Estimates for ideal, clean interfaces

| crystal | functional | remark | work of separation [J/m²] |
|---|---|---|---|
| Ca(111) on Ni2Si(100) (Co2Si structure) | ML-r²SCAN+rVV10 | this method has passed no lab check, and failed one on pairs that react | 2.7 |
| Yb(110) (Fm-3m)/Cu(100) (Fm-3m) | ML-r²SCAN+rVV10 | - | 2.1 |
| TaTe2(20-1) (C2/m)/Ag(110) (Fm-3m) | ML-r²SCAN+rVV10 | - | 1 |
| LaSeF(0001) (P63/mmc)/BN(0001) (P63/mmc) | ML-r²SCAN+rVV10 | - | 0.3 |
| YSi2(10-11) (P6/mmm)/FePt(101) (P4/mmm) | ML-r²SCAN+rVV10 | - | 3 |
| ZrRh3(100) (Pm-3m)/Ba2HfS4(001) (I4/mmm) | ML-r²SCAN+rVV10 | this method failed a lab check: work of separation | 1.7 |
| Li(111) (Im-3m)/W5Si3(110) (I4/mcm) | ML-r²SCAN+rVV10 | - | 2.4 |
| Ru7B3(10-10) (P63mc)/BaAgP(0001) (P63/mmc) | ML-r²SCAN+rVV10 | this method failed a lab check: work of separation | 2.1 |